Learned estimates of DFT results for real and hypothetical materials

With ML-r²SCAN+rVV10 with HSE06 band edges, we obtain for NiAl(110) on a calcite-structured MgCO$_3$(10−14) substrate an electron barrier of 2.7 eV.